ML estimates for real and hypothetical materials.

formula; space group; system; method; result
LaAcGaN3; P-42m; -; ML-r2SCAN+rVV10; bulk modulus under hydrostatic loading 120 GPa
F2Ni4Cu3; C2/m; -; ML-DFT (r2SCAN); root-mean-square Fermi velocity 2.98 ×10⁵ m/s
La10MnSb5; I422; -; ML-DFT (r2SCAN); atomization energy per atom with SOC 4.45 eV atom⁻¹
Sr4GeP4; P4_2/nmc; at 300 kelvin; ML-r2SCAN+rVV10; phonon frequency at which cumulative κ_lat reaches 50% of the total 40.0 cm⁻¹